ML-r²SCAN+rVV10 gives La8CN3 (R-3m) an estimated band gap of 0.0 eV.
ML-r²SCAN+rVV10 predicts that a film of LaZn5(0001) on Li3Sb(111) (remark: this method failed a lab check) has a work of separation of 1.2 J/m².
ML-r²SCAN with HSE06 band edges gives a lithium substitutional on calcium (LiCa) in calcium tetraborate (Pmn21) (remark: further charges may be stable) a transition level above valence band (0/-1) of 1.7 eV.
ML-DFT-r2SCAN predicts that amorphous La12.7Si12.4Mg10.8Ta2.7O61.4 (remark: a learned potential made the glass) has a formation energy of -3.2 eV/atom.
ML-DFT-r2SCAN gives Hf4Ir3Cu (Pmm2) a formation energy of -0.8 eV/atom.
ML-DFT-r2SCAN predicts that Ba3Sr3Hf (P63/m) has a shear modulus of 7 GPa.
ML-DFT-r2SCAN gives HfPdAg (C2/m) an estimated band gap of 0.0 eV.
ML-r²SCAN+rVV10 gives a film of SrMg2Sb2(0001) on NiSb(0001) (remark: this method failed a lab check) a work of separation of 2.1 J/m².
ML-DFT-r2SCAN gives Rb2BaNpO5 (Immm) a bulk modulus of 60 GPa.
ML-DFT-r2SCAN predicts that a FrMnAlF6(103) slab (Imma) (from the bulk band edges) has an ionization potential of 5.5 eV.
ML-DFT-r2SCAN predicts that Li2BaPH (Iba2) has a hole mass of 0.6 m_e.
ML-RPBE predicts that a Tb3Cr10Cu6B11Pd6(100) slab (Pc) has an adsorption energy of OOH by RPBE of 2.3 eV.
ML-DFT-HSE06 predicts that NiIn2GeO6 (Pc) has an estimated band gap of 2.8 eV.
ML-r²SCAN with HSE06's shift predicts that amorphous Hf27.3Zr11.2O30.8N30.8 (remark: a learned potential made the glass; this method failed a lab check) has an estimated Tauc gap of 3.1 eV.
ML-DFT-r2SCAN gives a neutral vacant silicon site (VSi) in CoCu3Si8P12 (P1) (Si-rich) a formation energy of 1.8 eV.
ML-DFT-r2SCAN gives rock salt holmium arsenide a plasma frequency of 2.0 eV.
ML-r²SCAN, quasi-harmonic to first order gives Y4Rh2Pt (P1) a mean linear thermal expansion at 300 K by r2SCAN of 10 10⁻⁶/K.
ML-HSE06 with spin–orbit coupling gives GaAsSb (Sb fraction 0.6875)/In0.25Al0.75As0.5625Sb0.4375, pseudomorphic on GaSb(001) (remark: this method failed a lab check) an electron barrier from the first layer into the second of 0.5 eV.
ML-DFT-r2SCAN gives a neutral Se vacancy in Pd16Se7 (I-43m) (Se-rich) a formation energy of 2.3 eV.
ML-r²SCAN+rVV10 with HSE06 band edges predicts that RbHoSe2(0001) on an AlInP2(001) [zincblende (100)] substrate (remark: 4f levels left out) has a valence offset (film less substrate) of 0.3 eV.
ML-DFT-r2SCAN gives a neutral vacant nitrogen site (VN) in Sc2Tc7N14 (Amm2) (N-rich) a formation energy of 0.1 eV.
ML-HSE06 with spin–orbit coupling gives SiGe (Ge fraction 0.78125)/SiGe (Ge fraction 0.5), pseudomorphic on Ge(110) (remark: this method failed a lab check) an electron barrier from the first layer into the second of -0.1 eV.
ML-HSE06 with spin–orbit coupling gives In0.3125Ga0.6875Sb/AlSb on Al0.9375Ga0.0625Sb(001) (remark: this method failed a lab check) a hole barrier from the first layer into the second of 0.5 eV.
ML-DFT-r2SCAN predicts that Hf5IrAl2 (I4/mcm) has a resistivity at 300 K of 151 μΩ cm.